Properties predicted by machine learning.

We ran ML-r2SCAN and HSE06 on orthorhombic Ce2LaLiN4 (space group Cmcm) and found that its static dielectric constant ε0 is 49.7.